Estimates, from a fitted model

Each compound, then its ML-estimated forbidden gap [electronvolts]
Na0.02K0.98Eu2Si4O10F is 3.46
K$_{1.8}$Cs$_{0.2}$SnBr$_{6}$ is 2.86
CuGa0.26Lu0.74Se2 is 1.69
Zn0.93Cd0.07Se is 2.56
Sr$_{5}$ZnCo$_{6}$O$_{15}$ is 1.25
RbHg(BO$_{2}$)$_{3}$ is 3.54
Mg$_{3}$GaS$_{4}$Br is 3.78
Ba$_{2}$GaSe$_{3.9}$S$_{0.1}$ is 2.16